Estimates, from a fitted model

Columns: ML-estimated atomic volume Ω [Å³]; ML-estimated melting temperature [K]; ML-estimated isotropic shear modulus [GPa]
Co2O3 | 8.95 1777 110
BePH4C3N2O4 | 10.56 595 12
TlZnSBrO4 | 18.50 834 13
CoCuH8O4F5 | 9.00 555 19
Sb4Ba9S15 | 29.5 1433 17
PtH10I4O5 | 16.02 501 6.8
orthorhombic K2Fe3S4 (Fmmm, no. 69) | 22.1 1253 15
Y5AlZn5 | 22.4 1251 38
KYW2O6 | 12.52 1845 80
RbBiHf2Se6 | 29.7 1419 16
C7H3IO | 13.04 658 6.2
Ag2Se5 | 24.1 631 11
YCuSe2 | 23.3 1467 27
orthorhombic IrBi2O5 (Aem2, no. 39) | 14.10 1367 42
C7Cl2O2F3 | 14.14 512 5.0
tetragonal GdCu2Pb (I4/mmm, no. 139) | 19.29 1270 33
Zn2GeSiP4 (I-4) | 19.52 1503 54
SnRh2Au | 15.79 1640 63
LiZnAs2F11 | 12.59 595 18
K3YSi3H2O10 | 13.94 1261 29
P4H6C3I6 | 23.3 467 5.8
Ba6Na3AlSb3As3 | 33.8 1291 18
BaSeF | 24.5 1275 21
Si9Mn2 | 13.57 1357 120
CaPtBN | 13.67 1693 69
monoclinic BaErRbS3 (C2/m, no. 12) | 28.6 1783 26
orthorhombic V2H9C3Na3O2F6 (P2221, no. 17) | 9.95 631 17
triclinic LiH6ClO5 (P-1, no. 2) | 9.87 414 10
K2Ti2Ag2BiF15 | 14.75 790 18
RbV2PSe10 | 26.7 845 9
Cr0.95Ti0.05Au2 | 16.36 1438 43
Cs2H16Pb3C4I8O4 | 20.5 549 6.1